Approximate values: calculated results with some random noise added.

If you need the change in electron Schottky barrier height for the sulfur dopant replacing silicon at site 1 of atomic plane 2 (coordinated by 4 Si) at the interface between silicon and amorphous Ti0.50Si0.50, sample 14, approximate r2SCAN (VASP, unrelaxed) gives -0.33 eV.
For the migration energy barrier along the [0 0 1] direction for interstitial tin diffusion in polar orthorhombic hafnium(IV) oxide (net charge +4) (remark: r2SCAN's barrier changed by +0.41 eV from the smaller supercell to the larger, so it may not be converged in the cell's size), the approximate HSE06 value is about 2.49 eV.
The conduction-band edge of BN above that of YPtSb for P63/mmc BN(0001) on F-43m YPtSb(110), according to approximate r2SCAN+rVV10 with HSE06 band edges, is about 1.08 eV.
At the approximate r2SCAN+rVV10 with HSE06 band edges level, the valence-band edge of LaAlO3 above that of BN for a cubic lanthanum aluminate (110)/cubic boron nitride (110) stack is about -1.7 eV.
Approximate r2SCAN+rVV10 with HSE06 band edges predicts the conduction-band edge of BaMgF4 above that of MgSiAs2 for an orthorhombic barium magnesium fluoride (010)/tetragonal magnesium silicon arsenide (101) stack to be about 2.61 eV.
Q: What is the approximate r2SCAN minimum energy found with respect to the nearest pair for charge -2 and defect–defect distance 3.22 Å for a magnesium–nitrogen defect pair (Mg(Al)–N(O)) in α-aluminum(III) oxide (R-3c, rhombohedral) (remark: Mg_Al–N_O(-2) is lower with its parts further apart)? A: about -0.55 eV.
The value we adopt for the approximate r2SCAN highest TS energy among impurity hops of vacancy-assisted diffusion of substitutional gallium on yttrium sites in rhombohedral yttrium oxide fluoride (triply negative) is 2.2 eV.
